Estimates, from a fitted model

ML-estimated room-temperature thermal conductivity [W/(cm K)]
Nb$_{2.576}$Mg$_{1.364}$Ni$_{0.0114}$Pt$_{0.0486}$: 0.134
LiIrSe2: 0.0334
Si$_{6}$Sb$_{2}$Pd$_{21}$: 0.134
BrGdCe4: 0.0116
TiGeO$_{4}$ (I4$_{1}$/amd): 0.064
In3GaO6: 0.093
Ta$_{4}$H$_{8}$Cl$_{2}$O$_{13}$: 0.0188
KTe$_{2}$Sb: 0.0080
Hf$_{3}$SiO$_{8}$: 0.0459
Li0.94Na0.06CrTe2: 0.0121
HgRh$_{6}$S$_{10}$: 0.0452
BeSnP2: 0.193
AlAsNi: 0.150
LaNiSeO: 0.0257
TaCu3Se0.29S3.71: 0.0300
Zn$_{0.17}$Mn$_{0.83}$Ga$_{2}$Se$_{4}$: 0.0252
Sr$_{6}$Ga$_{4}$C$_{9}$N$_{20}$: 0.0285
H$_{2}$Sr(SO$_{4}$)$_{2}$: 0.0126
Si2Ni3Te6: 0.057
La$_{2}$Mg(SeO$_{3}$)$_{4}$: 0.0150
Li$_{2}$SrV$_{2}$CoS$_{8}$: 0.0115
PCl5: 0.0123
RbFeW$_{2}$O$_{8}$: 0.0239
Mn$_{4}$P$_{3}$: 0.0459